Estimates, from a fitted model

Columns: ML-estimated band gap [eV]; ML-estimated formation energy [eV/atom]
Cu0.96Mn0.04InSnSe4, 1.13 -0.49
Ge0.969Ga0.0257Fe0.0003Mo0.005O2, 4.64 -1.95
K2CdO6Si2, 5.00 -2.61
MoS4Zn (P2/c), 1.87 -0.60
AlCs2C2, 2.21 -0.01
Cd2Na2O3 (C2/c), 2.48 -1.40
Y0.43In0.57N, 2.03 -0.86
NaYbSe1.2Te0.8, 1.58 -1.62
HoSmS3, 2.20 -2.35
YGdP2O8, 7.72 -3.38
Sr0.99Ca0.01CuSF, 3.11 -2.32
Mo2Li6Se7, 1.93 -0.98
AgInSe1.8Te0.2, 1.17 -0.45
Rb1.72Ag0.28B3SbO8, 3.30 -2.28
Cu1.98Li0.02WSe4, 1.70 -0.36
Y2CaS4, 2.97 -2.40